Machine-learning estimates, not calculations

Calculations on Nb5B6(010) with a TaO2(100) overlayer with surrogate r2SCAN+rVV10 yield a work per unit area to separate the interface into two free surfaces of 2.57 J/m². With surrogate r2SCAN+rVV10, we obtain for Si(100) with a Mg2Si(111) overlayer a work per unit area to separate the interface into two free surfaces of 1.3 J/m².